Machine-learning estimates, not calculations

Calculations on Ca(001) on Nb2C(01−11) (anti-CdI2 structure) with ML-predicted r²SCAN+rVV10 (remark: this method has passed no lab check, and failed one on pairs that react) yield a work of separation of 1.92 J/m². Calculations on Zr(0001) on an InP(111)A substrate with ML-predicted r²SCAN+rVV10 (remark: this method failed a lab check: work of separation) yield a work of separation of 2.98 J/m². Calculations on PtCoO2(0001) on an YI3(0001) substrate with ML-predicted r²SCAN+rVV10 (remark: this method failed a lab check: work of separation) yield a work of separation of 1.27 J/m². Calculations on Fd-3m Ge(110) on Pnma LaInO3(100) with ML-predicted r²SCAN+rVV10 yield a work of separation of 1.44 J/m². With ML-predicted r²SCAN+rVV10, we obtain for Cmcm Ta3N5(110) on Pna21 ZnGeN2(010) a work of separation of 1.69 J/m². Calculations on LaPb3(100) on a BaZrO3(100) substrate with ML-predicted r²SCAN+rVV10 (remark: this method failed a lab check: work of separation) yield a work of separation of 1.01 J/m². With ML-predicted r²SCAN+rVV10, we obtain for YGa2(0001) on a bcc W(110) substrate a work of separation of 3.62 J/m². With ML-predicted r²SCAN+rVV10, we obtain for FeSn(10-10) on a ThIr5(11-21) substrate a work of separation of 3.8 J/m². Calculations on Ca(111) on C(001) (diamond structure) with ML-predicted r²SCAN+rVV10 (remark: this method failed its lab check) yield a work of separation of 2.74 J/m². Calculations on HgPo(100) on a Ti2C(100) substrate with ML-predicted r²SCAN+rVV10 yield a work of separation of 2.09 J/m². With ML-predicted r²SCAN+rVV10, we obtain for Ti(10-11) on a CoSn(0001) substrate a work of separation of 4.74 J/m². With ML-predicted r²SCAN+rVV10, we obtain for PtGe2(110) on a Zr(0001) substrate a work of separation of 3.37 J/m². With ML-predicted r²SCAN+rVV10, we obtain for LaMg3(110) on a BaCO3(101) substrate (remark: this method failed a lab check: work of separation) a work of separation of 0.73 J/m². With ML-predicted r²SCAN+rVV10, we obtain for BaTi2O5(001) on a KMgF3(100) substrate a work of separation of 0.55 J/m². Calculations on TaSi2(0001) on a ScF3(100) substrate with ML-predicted r²SCAN+rVV10 (remark: this method failed a lab check: work of separation) yield a work of separation of 0.78 J/m². With ML-predicted r²SCAN+rVV10, we obtain for InSe(0001) [P6_3/mmc] on a GaP(110) substrate a work of separation of 0.2 J/m². Calculations on orthorhombic CsPbBr3(010) on a CsAgO(110) substrate with ML-predicted r²SCAN+rVV10 yield a work of separation of 0.53 J/m². With ML-predicted r²SCAN+rVV10, we obtain for ZnAl2S4(100) on an Y2Ti2O7(100) substrate a work of separation of 1.51 J/m². With ML-predicted r²SCAN+rVV10, we obtain for LuMg(111) on a Mg(0001) substrate a work of separation of 1.65 J/m². With ML-predicted r²SCAN+rVV10, we obtain for P21/m Ir4Si5(10-1) on P63/mmc MnTe(0001) (remark: this method failed a lab check: work of separation) a work of separation of 1.23 J/m². Calculations on BaZnF4(110) on a tetragonal HfO2(001) substrate with ML-predicted r²SCAN+rVV10 yield a work of separation of 1.29 J/m². Calculations on Pm-3m KMgF3(100) on I4/mmm K2UO4(001) with ML-predicted r²SCAN+rVV10 yield a work of separation of 0.46 J/m². With ML-predicted r²SCAN+rVV10, we obtain for SnNb2O6(001) on a TlAgTe(001) substrate a work of separation of 0.36 J/m². With ML-predicted r²SCAN+rVV10, we obtain for TmAu(111) on a Ti(0001) substrate a work of separation of 3 J/m². With ML-predicted r²SCAN+rVV10, we obtain for Pt3Si(110) on a SiC2N4(111) substrate (remark: this method failed a lab check: work of separation) a work of separation of 1.15 J/m². With ML-predicted r²SCAN+rVV10, we obtain for HfC(100) on a CuInSe2(110) substrate (remark: this method failed a lab check: work of separation) a work of separation of 0.79 J/m². Calculations on YIr2(111) on a NiCl2(0001) substrate with ML-predicted r²SCAN+rVV10 (remark: this method failed a lab check: work of separation) yield a work of separation of 0.78 J/m². With ML-predicted r²SCAN+rVV10, we obtain for Y(0001) on InTaO4(−111) (wolframite structure) (remark: this method failed a lab check: a work of adhesion's change between two substrates) a work of separation of 3.63 J/m². With ML-predicted r²SCAN+rVV10, we obtain for Hf5Si3(10-10) on a Sc2C(01-11) substrate a work of separation of 3.06 J/m². With ML-predicted r²SCAN+rVV10, we obtain for Os(10-10) on a Cr3C2(001) substrate a work of separation of 6.02 J/m². With ML-predicted r²SCAN+rVV10, we obtain for Hf5Ge3(10-10) on an Ac(100) substrate a work of separation of 2.4 J/m². Calculations on FeAl6(111) on a Mo3Si(100) substrate with ML-predicted r²SCAN+rVV10 yield a work of separation of 4.31 J/m².